# Values estimated by a neural network for possibly hypothetical materials

Compound & Space group & Case & Theory & Remark & Result \\
\hline
melt-quenched amorphous 81.7SnO$_{2}$–13.6ZnO–4.7Ga$_{2}$O$_{3}$ (mol%) & - & - & ML-r2SCAN+rVV10 & a learned potential made the glass & formation energy -1.74 eV/atom \\
ordered Sr$_{1.2}$Ca$_{0.8}$Bi & I4$_{1}$md, #109 & - & ML-r²SCAN & - & phonon-limited resistivity at 300 K 126 μΩ cm \\
melt-quenched amorphous Si$_{0.63}$Al$_{0.21}$La$_{0.16}$O$_{1.275}$N$_{0.36}$ & - & - & an ML model of a learned potential & - & density 3.33 g/cm³ \\
barium magnesium titanium nitride (BaMg$_{3}$TiN$_{4}$) & Cm, #8 & gallium dopant on a magnesium site & ML-HSE & further charges may be stable & transition level above valence band (0/-1) 3.20 eV \\
PbSnO$_{3}$/SrZr$_{0.75}$Sn$_{0.25}$O$_{3}$, (001) orientation, at the in-plane lattice constant of AgSbO$_{3}$ & - & - & an ML model of a dielectric-dependent hybrid + spin-orbit coupling & this method failed a lab check & electron barrier from the first layer into the second 2.18 eV \\
melt-quenched amorphous 52.8B$_{2}$O$_{3}$–25.6CaO–14.4SiO$_{2}$–7.2Al$_{2}$O$_{3}$ (mol%) & - & - & ML-r2SCAN+rVV10 & a learned potential made the glass & formation energy -2.79 eV/atom \\
thallium tantalum oxide (TlTaO$_{4}$) & Pnna, #52 & paired Tl-on-Ta and Ta-on-Tl antisites, charge: 0 & ML-r²SCAN & - & energy to exchange two nearby atoms 1.78 eV \\
bismuth magnesium oxide (BiMg$_{3}$O$_{5}$) & P6$_{3}$/mmc, #194 & - & ML-r2SCAN+rVV10 & - & estimated band gap 0.00 eV \\
WB on AlGaN2(0001) & - & - & ML-r2SCAN with HSE06 band edges & this method failed a lab check & electron barrier 2.30 eV \\
Ba$_{2}$FeO$_{3}$F & Cmm2, #35 & fluorine vacancy, under the most favorable growth conditions for the defect & ML-r2SCAN with HSE06 band edges & further charges may be stable & formation energy with Fermi level in mid gap 0.16 eV \\
MgS(100) (Fm-3m)/LiB$_{3}$O$_{5}$(210) (Pna2$_{1}$) stack & - & - & ML-r2SCAN+rVV10 & this method failed a lab check & work of separation 0.56 J/m² \\
monolayer PdSe2 on ZrN(100) & - & - & ML-r2SCAN+rVV10 & - & unrelaxed work of separation 3.03 J/m² \\
Ru(11-20)/single-layer InSe junction & - & - & ML-r2SCAN+rVV10 & - & unrelaxed work of separation 4.27 J/m² \\
NaSbO3/NaTa0.25Sb0.75O3 on La0.5Y0.5ScO3(001) & - & - & an ML model of a dielectric-dependent hybrid + spin-orbit coupling & this method failed a lab check & electron barrier from the first layer into the second 0.85 eV \\
potassium ytterbium iodide (KYbI$_{3}$) & Pnma, #62 & - & ML-r2SCAN+rVV10 & - & mean electron mass 0.54 m_e \\
SiWO$_{4}$(20-1) & C2/m, #12 & - & ML-r²SCAN & - & surface energy 1.34 J/m2 \\
melt-quenched amorphous P$_{11}$Ge$_{89}$ & - & - & ML-r2SCAN+rVV10 & a learned potential made the glass & Young's modulus 76 GPa \\
BiAl0.25Sc0.75O3/KNb0.75Sb0.25O3 on BiAl0.25Sc0.75O3(001) & - & - & an ML model of a dielectric-dependent hybrid + spin-orbit coupling & this method failed a lab check & hole barrier from the first layer into the second 1.06 eV \\
Pd2B on CdS(000-1) & - & - & ML-r2SCAN with HSE06 band edges & this method failed a lab check & electron barrier 0.43 eV \\
a-Ho$_{0.5}$Si$_{0.5}$Te$_{1.27}$N$_{0.32}$/GaN & - & - & ML-r2SCAN with hybrid band edges & a learned potential made the glass; this method failed a lab check; 4f levels left out & electron barrier 1.06 eV \\
NaLa$_{2}$O$_{2}$(AsO$_{4}$) & P2/c, #13 & - & ML-r²SCAN & - & energy of formation -2.78 eV/atom \\
SiC(110) (F-43m)/YPtSb(110) (F-43m) stack & - & - & ML-r2SCAN+rVV10 & this method failed a lab check & work of separation 2.22 J/m² \\
amorphous Si2Ta2O9 on monolayer WSe2 & - & - & ML-r2SCAN with hybrid band edges & a learned potential made the glass; this method failed a lab check & electron barrier 0.55 eV \\
magnesium metasilicate (MgSiO$_{3}$) & P2$_{1}$/c, #14 & oxygen self-interstitial & ML-r2SCAN with HSE06 band edges & further charges may be stable & transition level above valence band (+1/0) 1.15 eV \\
Ta2V2GaCu6O15 & C2/m & - & ML-HSE & - & electronic permittivity 5.26 \\
AlSiSe$_{3}$ in bilayer form & - & - & ML-r2SCAN+rVV10 & this method failed a lab check & work of separation 0.246 J/m² \\
sodium zinc phosphide (NaZnP) & P6$_{3}$/mmc, #194 & temperature: 300 & ML-r2SCAN+rVV10 & - & mean lattice thermal conductivity with one isotope of each element at 300 K by the Boltzmann equation in r2SCAN 5.4 W/(m K) \\
elemental bismuth (Bi) & R-3m, #166 & Sr in dilute solid solution & ML-r2SCAN+rVV10 & - & heat of solution from its element -1.23 eV \\
P-3m1 Ag2F(10-10) on I-4 ZnIn2Te4(100) & - & - & ML-r2SCAN+rVV10 with HSE06 band edges & this method failed a lab check & electron barrier 0.86 eV \\
moly disulfide (MoS$_{2}$) & P6$_{3}$/mmc, #194 & fluorine dopant on a sulfur site & ML-DD-RSH-CAM & further charges may be stable & transition level above valence band (0/-1) 1.36 eV \\
melt-quenched amorphous Sb$_{22}$As$_{6}$Se$_{72}$ & - & - & an ML model of a learned potential & - & density 4.87 g/cm³ \\
NbZr electrode on a-ZrO$_{2}$, with 7 interfacial O atoms per nm² & - & - & ML-r²SCAN & a learned potential made the glass & unrelaxed work of separation 3.24 J/m² \\